Estimated by a model fitted to DFT

{"formula": "θ-alumina", "case": "migration of the chromium interstitial, q = +2", "xc": "ML-predicted HSE06 hybrid DFT", "migration barrier [eV]": 0.72}
{"formula": "wurtzite aluminum nitride", "sg": "P6_3mc", "case": "substitutional magnesium impurity at the aluminum site next to a substitutional phosphorus impurity at the aluminum site", "xc": "ML-estimated HSE06 hybrid DFT", "association energy (Fermi energy at the conduction band edge, isolated defects minus complex) [eV]": -0.63}
{"formula": "HfO2 (hafnium oxide)", "sg": "Pca2_1", "case": "substitutional selenium impurity at the oxygen site next to a substitutional silicon impurity at the oxygen site", "xc": "ML-estimated HSE06 hybrid DFT", "association energy (Se_O•• + Si_O•••••• ⇌ (Se_O-Si_O)••••••••, isolated defects minus complex) [eV]": -0.77}
{"formula": "wurtzite GaN", "sg": "P63mc", "case": "Sn on Ga's site next to W on Ga's site", "xc": "surrogate HSE06 hybrid DFT", "association energy (Sn_Ga• + W_Ga× + e⁻ ⇌ (Sn_Ga-W_Ga)×, isolated defects minus complex) [eV]": 0.12}
{"formula": "ordered Hf0.5Zr0.5O2", "sg": "Pc", "case": "substitutional indium impurity at the zirconium site next to a substitutional tungsten impurity at the hafnium site, ordered alloy", "xc": "ML-HSE06 hybrid DFT", "association energy (In_Zr′ + W_Hf•• ⇌ (In_Zr-W_Hf)•, isolated defects minus complex) [eV]": 0.51}
{"formula": "cubic gallium arsenide", "case": "arsenic on the gallium site next to a substitutional calcium impurity at the gallium site", "xc": "ML-predicted HSE06 hybrid DFT", "association energy (As_Ga•• + Ca_Ga′ ⇌ (As_Ga-Ca_Ga)•, isolated defects minus complex) [eV]": 0.7}
{"formula": "h-boron nitride", "sg": "P6_3/mmc", "case": "substitutional magnesium impurity at the boron site next to a substitutional yttrium impurity at the boron site", "xc": "ML-estimated HSE06 hybrid DFT", "remark": "shallow levels aren't counted", "Ec − ε(0/−) [eV]": 3.01}
{"formula": "4H-silicon carbide", "case": "substitutional molybdenum impurity at the carbon site next to a substitutional titanium impurity at the silicon site", "xc": "estimated HSE06 hybrid DFT", "remark": "shallow levels aren't counted", "ε(+/0) − Ev [eV]": 2.05}